Machine-learning estimates, not calculations

{"formula": "4H-SiC", "sg": "P63mc", "case": "substitutional B on the Si site in the first coordination shell of a single N interstitial", "xc": "surrogate HSE06", "remark": "shallow levels aren't counted", "transition level for -1/-2 relative to the VBM [eV]": 2.83}
{"formula": "monoclinic HfO2", "case": "vacancy on the Hf sublattice paired with a vacancy left by a missing Hf atom at nearest-neighbour distance", "xc": "ML-estimated HSE06", "remark": "shallow levels aren't counted", "(-2/-3) level measured from the valence band maximum [eV]": 2.19}
{"formula": "wurtzite AlN", "sg": "P63mc", "case": "vacant Al site immediately neighbouring the As-on-N substitution", "xc": "estimated HSE06", "remark": "shallow levels aren't counted", "+3/+2 level, VBM-referenced [eV]": 1.22}